ML estimates for real and hypothetical materials.

| Compound | Theory | Remark | Unrelaxed W_sep [J/m2] |
|---|---|---|---|
| crystalline TaGaC2 deposited on amorphous ZrO2 | ML-DFT-r2SCAN | a learned potential made the glass | 1.7 |
| In3Ni deposited on amorphous ZrO2 | ML-DFT-r2SCAN | a learned potential made the glass | 0.4 |